# Surrogate-model predictions for possibly hypothetical materials

formula; space group; system; functional; remark; result
In0.125Al0.0625Ga0.8125As/CdMgS (Cd content 6.25%) heterojunction on a (001) GaP substrate; -; -; ML-HSE06 + spin-orbit coupling; this method failed a lab check; conduction band offset of Cd0.0625Mg0.9375S with respect to In0.125Al0.0625Ga0.8125As 0.24 eV
non-crystalline Zr19.9Si8.9La5.5O65.8; -; -; ML-r2SCAN+rVV10; a learned potential made the glass; formation energy relative to the pure elements -3.51 eV per atom
Tl(0001)/olivine-type BeAl2O4(100) interface; -; -; ML-r2SCAN+rVV10; this method failed a lab check; W_sep 0.95 J m⁻²
FrSH; I4/m; -; ML-r2SCAN; -; G 8.0 GPa
CrAsO4; Cmcm; neutral arsenic vacancy, As-rich; ML-r2SCAN+U; -; energy of formation 7.59 eV
Zn3Be4O7; P63; -; ML-HSE06; -; predicted bandgap energy 5.11 eV
crystalline Nb3Ti on amorphous HfSiO4 with 7 O/nm² between them; -; -; ML-r2SCAN; "a learned potential made the glass; this method failed a lab check"; effective workfunction Φ_eff 4.25 eV
SeO2; P212121; N on Se's site; ML-r2SCAN with HSE06 band edges; further charges may be stable; charge-state transition level (0/-1) referenced to the VBM 1.74 eV
cubic Si(110) covered by orthorhombic BaCu2S2(100), fit 2; -; -; ML-r2SCAN+rVV10 with HSE06 band edges; -; valence band offset of BaCu2S2 with respect to Si -0.42 eV
MgTi5Mn4; P4/mmm; (113) surface; ML-r2SCAN; -; WF 3.77 eV
BaGaTiN3; Cc; -; ML-HSE06; -; E_form -1.06 eV per atom
La3Nd3Hf2Se6; R-3m; (0001) surface; ML-r2SCAN; -; WF 3.38 eV
Sr(ClO3)2·H2O; C2/c; -; ML-r2SCAN; -; conduction-band effective mass 2.48 m_0
cubic Rh(111) deposited on orthorhombic Sr3P4(010); -; -; ML-r2SCAN+rVV10; this method failed a lab check; W_sep 2.42 J m⁻²
Sr2CuO2Br; R-3m; platinum interstitial defect; ML-r2SCAN with HSE06 band edges; further charges may be stable; charge-state transition level (+1/0) referenced to the VBM 1.66 eV
non-crystalline Ga19.4Si17.2O63.4; -; -; ML-r2SCAN; a learned potential made the glass; static dielectric constant 6.87
Mg2CdOS2; P-6; -; ML-r2SCAN; -; average lattice thermal conductivity κL at 300 K without isotope scattering (Boltzmann transport equation, r2SCAN) 7.2 W/m·K
non-crystalline Si25.6Ta7.4Ti2.1O46.7N18.2; -; -; ML-r2SCAN; a learned potential made the glass; energy of formation (E_form) -2.31 eV per atom
Pb4HfTi3O12; I4mm; -; ML-r2SCAN; without LO-TO splitting; highest-frequency Γ mode without LO–TO splitting 810 cm^-1
Au-doped Cu at 550 K; -; -; ML-r2SCAN; -; ΔG_seg at grain boundaries -0.33 eV
NbRuB3; Cmcm; -; ML-r2SCAN; -; G 191 GPa
LiDyTe2; R-3m; temperature: 300; ML-r2SCAN+rVV10; -; average lattice thermal conductivity κL at 300 K without isotope scattering (Boltzmann transport equation, r2SCAN) 1.86 W/m·K
C3H7MnNO6; Pna21; oxygen vacancy; ML-DD-RSH-CAM; further charges may be stable; charge-state transition level (+1/0) referenced to the VBM 3.25 eV
Cs3AsO4(112) slab; Pnma; -; ML-r2SCAN; -; O adsorption energy (r2SCAN) 2.57 eV